Surrogate-model predictions

With ML-estimated HSE06, we obtain for F on O's site next to interstitial Ni in wurtzite ZnO a binding energy (Fermi level at mid-gap) of -0.58 eV.
With estimated r2SCAN, we obtain for interstitial helium diffusion in TiC in Fm-3m (rock-salt) a migration enthalpy of 0.9 eV.